At the ML-r2SCAN level, the (100) surface of HfPdPb (Pnma) shows a direction-averaged surface stress (tensile positive) of 0.16 N/m.